Surrogate-model predictions

{"formula": "TaNi2(001) covered by Be(10-11)", "xc": "surrogate r²SCAN+rVV10", "ideal work of separation [J m-2]": 4.3}
{"formula": "ZnSe(110) covered by β-W(110)", "xc": "surrogate r²SCAN+rVV10", "remark": "this method failed a lab check: work of separation", "ideal work of separation [J m-2]": 2.2}
{"formula": "NbRu(111) covered by TmIn3(100)", "xc": "surrogate r²SCAN+rVV10", "ideal work of separation [J m-2]": 3.5}
{"formula": "Cu2GeTe3(010) covered by YSb(100)", "xc": "surrogate r²SCAN+rVV10", "ideal work of separation [J m-2]": 0.7}
{"formula": "Cmcm NiB(010) on Pm-3m Sr3BiN(100)", "xc": "surrogate r²SCAN+rVV10", "remark": "this method failed a lab check: work of separation", "ideal work of separation [J m-2]": 1.1}
{"formula": "CuInSe2(110) covered by Mo2N(101)", "xc": "surrogate r²SCAN+rVV10", "remark": "this method failed a lab check: work of separation", "ideal work of separation [J m-2]": 2.7}
{"formula": "Im-3m Li(111) on P63/mmc Mg(0001)", "xc": "surrogate r²SCAN+rVV10", "ideal work of separation [J m-2]": 1.1}
{"formula": "RuSb2(110) covered by GaAs(110)", "xc": "surrogate r²SCAN+rVV10", "ideal work of separation [J m-2]": 0.7}
{"formula": "Mo2N(100) (anti-anatase structure)–Ga(010) interface", "xc": "surrogate r²SCAN+rVV10", "remark": "this method has passed no lab check, and failed one on pairs that react", "ideal work of separation [J m-2]": 2.7}
{"formula": "TiAl(110) covered by TiIr3(111)", "xc": "surrogate r²SCAN+rVV10", "ideal work of separation [J m-2]": 4.8}
{"formula": "LaSeF(10-10) covered by Pt2Ge3(100)", "xc": "surrogate r²SCAN+rVV10", "remark": "this method failed a lab check: work of separation", "ideal work of separation [J m-2]": 0.7}
{"formula": "NaCl(110) (rock salt structure)–CuZn(110) interface", "xc": "surrogate r²SCAN+rVV10", "remark": "this method failed a lab check: a work of adhesion's change between two substrates", "ideal work of separation [J m-2]": 0.4}
{"formula": "cubic CdS(100) covered by Ta2B(001)", "xc": "surrogate r²SCAN+rVV10", "remark": "this method failed a lab check: work of separation", "ideal work of separation [J m-2]": 3.1}
{"formula": "CdSiAs2(101) covered by NdMg2(100)", "xc": "surrogate r²SCAN+rVV10", "remark": "this method failed a lab check: work of separation", "ideal work of separation [J m-2]": 1.8}
{"formula": "Al(110) covered by ScB2(0001)", "xc": "surrogate r²SCAN+rVV10", "ideal work of separation [J m-2]": 3.6}
{"formula": "F-43m ZnS(110) on I4/mmm Sr2ZnN2(001)", "xc": "surrogate r²SCAN+rVV10", "ideal work of separation [J m-2]": 0.5}
{"formula": "Pnma ZrGe(001) on Fm-3m Rh(100)", "xc": "surrogate r²SCAN+rVV10", "ideal work of separation [J m-2]": 4.2}
{"formula": "MnIr(101) covered by ScGe(001)", "xc": "surrogate r²SCAN+rVV10", "ideal work of separation [J m-2]": 3}
{"formula": "CaTiO3(100) (orthorhombic perovskite structure)–Sr(001) interface", "xc": "surrogate r²SCAN+rVV10", "remark": "this method failed a lab check: a work of adhesion's change between two substrates", "ideal work of separation [J m-2]": 1}
{"formula": "KErTe2(0001) covered by TbHg(100)", "xc": "surrogate r²SCAN+rVV10", "remark": "this method failed a lab check: work of separation", "ideal work of separation [J m-2]": 0.9}
{"formula": "BP(110) covered by PrScO3(001)", "xc": "surrogate r²SCAN+rVV10", "ideal work of separation [J m-2]": 1.7}
{"formula": "rhombohedral InSe(0001) covered by Co2AlSi2(0001)", "xc": "surrogate r²SCAN+rVV10", "remark": "this method failed a lab check: work of separation", "ideal work of separation [J m-2]": 0.3}
{"formula": "Al(100) covered by CoGe2(111)", "xc": "surrogate r²SCAN+rVV10", "ideal work of separation [J m-2]": 2.2}
{"formula": "TmIn3(111) covered by Ir(110)", "xc": "surrogate r²SCAN+rVV10", "ideal work of separation [J m-2]": 3.9}